Properties predicted by machine learning for possibly hypothetical materials (not simulated directly):

ML-HSE06 gives Zr vacancy in NiZr2O5 (space group Cmcm) (remark: further charges may be stable) an E(0/+) - E_VBM of 0.86 eV.
ML-r2SCAN+rVV10 with HSE06 band edges predicts that S_i in Sb2SeS2 (space group P21/c, monoclinic) (remark: further charges may be stable) has an E(0/+) - E_VBM of 0.36 eV.